Estimates, from a fitted model

At room temperature the ML-estimated melting point of YbZn2Ni is approximately 980 K.
At room temperature the ML-estimated melting point of Bi2Br3Te2 is approximately 723 K.
At room temperature the ML-estimated melting point of LiSnSeN is approximately 1248 K.